However they are worded, all statements below give machine-learned estimates of the named method's results, not calculations or measurements. Some random noise has been added.

Estimated r2SCAN | the Ta(110)/ZrO2(001) (tetragonal zirconia structure) interface with 7.7e14 S atoms per square centimetre (remark: not checked against measurements) | relaxed separation work (lower of the values for leaving the impurity on the film or on the substrate) | about 0.0 J/m²
[estimated r2SCAN] The relaxed work of separation (cost per unit area of detaching the film, with the impurity on the more favourable face) for Au(001) in contact with Ru-ended RuSi(111) (caesium chloride structure) across an interface containing O at an areal density of 3.4 nm^-2 (remark: not checked against measurements) is 1.43 J/m2.
What does estimated r2SCAN+rVV10 give for the work of separation of the Mg(0001)/NbC(001) (rock salt structure) interface with 12.7 atoms/nm² of O (remark: this method has passed no lab check, and failed one on pairs that react)? about 1.07 J/m².
The estimated r2SCAN result for the interfacial work of separation of the interface between TiN(001) and Hf-ended aluminium diboride-type HfB2(0001) containing B at a coverage of 1/2 ML (remark: not checked against measurements) is 2.48 J/m2.
Next is the Re(0001)-on-tugarinovite-type MoO2(-101) interface carrying Zr impurities at 1.4e15 cm⁻² (remark: this method has passed no lab check, and failed one on pairs that react), where estimated r2SCAN+rVV10 puts the work of adhesion (energy per area to part the interface into relaxed surfaces, leaving the impurity where the energy is lower) at 4.7 J/m2.
Next is a layer of Sn(100) on a substrate of anti-anatase-type Mo2N(100) with Mg at an areal density of 2.0 nm^-2 sandwiched between them (remark: not checked against measurements), where estimated r2SCAN puts the relaxed adhesion energy (work per area to split the interface, minimized over which surface keeps the impurity) at 1.7 J/m2.
Checked the estimated r2SCAN+rVV10 work of adhesion (energy per area to part the interface into relaxed surfaces, leaving the impurity where the energy is lower) for Au(111) on LiNbO3(11-20) (lithium niobate structure) with S at a dose of 9.8e14 cm^-2 between them (remark: this method failed a lab check: a work of adhesion's change between two substrates) and got 0.6 J/m2.
Estimated r2SCAN | the Ru(0001)/baddeleyite-type ZrO2(-111) junction incorporating Al impurities at 1.1e15 cm⁻² (remark: not checked against measurements) | relaxed work of separation | about 1.46 J/m2
This section concerns C54-type TiSi2(111) coated with CuAu(101), with O at 0.10 monolayer coverage at the boundary (remark: this method has passed no lab check, and failed one on pairs that react), whose relaxed film-substrate work of separation in estimated r2SCAN+rVV10 is 2.4 J/m2.
